Compound & Method & Remark & Total dielectric constant (electronic + ionic) \\
\hline
amorphous zirconium silicon boron oxynitride (Si/(Zr+Si+B) = 0.43, B/(Zr+Si+B) = 0.1, N/(N+O) = 0.32) & ML-DFT-r2SCAN & a learned potential made the glass & 14 \\